film of oP₁₀-CrB₄ (001) on cubic boron arsenide (110) / ML-r²SCAN+rVV10 with HSE06 band edges (remark: this method failed a lab check) / Schottky barrier Φ_n: 1.35 eV
film of CsCl-type thorium monotelluride (110) on cubic germanium (110), lattice match 3 / ML-r²SCAN+rVV10 with HSE06 band edges (remark: this method failed a lab check) / Schottky barrier Φ_n: 0.69 eV
P42/mnm TaO2(100) on R3c BiAlO3(11-20) / ML-r²SCAN+rVV10 with HSE06 band edges (remark: this method failed a lab check) / Schottky barrier Φ_n: 0.38 eV
film of tantalum nitride (101̄1) [P6̄2m] on hexagonal InGaO₃ (112̄0) / ML-r²SCAN+rVV10 with HSE06 band edges (remark: this method failed a lab check) / Schottky barrier Φ_n: -0.14 eV
film of tetragonal tantalum phosphide (001) on hexagonal magnesium telluride (101̄0) / ML-r²SCAN+rVV10 with HSE06 band edges (remark: this method failed a lab check) / Schottky barrier Φ_n: 1.28 eV
film of pyrite-type palladium diarsenide (100) on rhombohedral Ga₇Te₁₀ (011̄2) / ML-r²SCAN+rVV10 with HSE06 band edges (remark: this method failed a lab check) / Schottky barrier Φ_n: 0.99 eV
film of hexagonal AuSn (101̄0) on tetragonal AlInP₂ (100) [zincblende (110)] / ML-r²SCAN+rVV10 with HSE06 band edges (remark: this method failed a lab check) / Schottky barrier Φ_n: 1.19 eV
film of β-W (100) on cubic manganese selenide (100) / ML-r²SCAN+rVV10 with HSE06 band edges (remark: this method failed a lab check) / Schottky barrier Φ_n: 1.22 eV
film of face-centered cubic silver (100) on cubic lithium antimonide (100) / ML-r²SCAN+rVV10 with HSE06 band edges (remark: this method failed a lab check) / Schottky barrier Φ_n: 0.83 eV
film of hexagonal yttrium diboride (112̄0) on cubic magnesium sulfide (100) / ML-r²SCAN+rVV10 with HSE06 band edges (remark: this method failed a lab check) / Schottky barrier Φ_n: 1.27 eV
film of antiperovskite Ti₃AlC (100) on trigonal zirconium disulfide (0001) / ML-r²SCAN+rVV10 with HSE06 band edges (remark: this method failed a lab check) / Schottky barrier Φ_n: 0.25 eV
film of α-Al (110) on rhombohedral magnesium cyanamide (112̄0), lattice match 4 / ML-r²SCAN+rVV10 with HSE06 band edges (remark: this method failed a lab check) / Schottky barrier Φ_n: 1.79 eV
film of tetragonal Zr₃Si (110) on monoclinic zinc pyrovanadate (110) / ML-r²SCAN+rVV10 with HSE06 band edges (remark: this method failed a lab check) / Schottky barrier Φ_n: 0.23 eV
film of cubic iridium (100) on orthorhombic AlGaN₂ (100) [wurtzite (11-20)] / ML-r²SCAN+rVV10 with HSE06 band edges (remark: this method failed a lab check) / Schottky barrier Φ_n: 2.20 eV
film of L12 CuAu₃ (111) on trigonal lanthanum oxide (011̄1) / ML-r²SCAN+rVV10 with HSE06 band edges (remark: this method failed a lab check) / Schottky barrier Φ_n: 2.87 eV
film of C49 zirconium disilicide (021) on fluorite thorium dioxide (111) / ML-r²SCAN+rVV10 with HSE06 band edges (remark: this method failed a lab check) / Schottky barrier Φ_n: 2.20 eV
film of body-centered tetragonal indium (101) on tetragonal InGaP₂ (112) [zincblende (110)] / ML-r²SCAN+rVV10 with HSE06 band edges (remark: this method failed a lab check) / Schottky barrier Φ_n: 1.03 eV
film of tetragonal NbPd₃ (112) on antifluorite potassium telluride (111) / ML-r²SCAN+rVV10 with HSE06 band edges (remark: this method failed a lab check) / Schottky barrier Φ_n: 0.28 eV
film of tetragonal Zr₃Si (110) on tetragonal bismuth oxyselenide (101) / ML-r²SCAN+rVV10 with HSE06 band edges (remark: this method failed a lab check) / Schottky barrier Φ_n: -0.65 eV
film of rhombohedral bismuth (0001) on stannite silver zinc tin sulfide (110) / ML-r²SCAN+rVV10 with HSE06 band edges (remark: this method failed a lab check) / Schottky barrier Φ_n: 0.31 eV
film of α-Pt₂Si (101) on silicon carbide (110) [F4̄3m] / ML-r²SCAN+rVV10 with HSE06 band edges (remark: this method failed a lab check) / Schottky barrier Φ_n: 0.77 eV
Pm-3m ScAl3(110) on Pnma GeSe(100) / ML-r²SCAN+rVV10 with HSE06 band edges (remark: this method failed a lab check) / Schottky barrier Φ_n: 0.46 eV
film of cubic LaCd (100) on indium monoselenide (0001) [P6₃/mmc] / ML-r²SCAN+rVV10 with HSE06 band edges (remark: this method failed a lab check) / Schottky barrier Φ_n: 0.72 eV
Fd-3m Ti2C(111) on Cccm SrGa2Te4(110), fit 2 / ML-r²SCAN+rVV10 with HSE06 band edges (remark: this method failed a lab check) / Schottky barrier Φ_n: 0.00 eV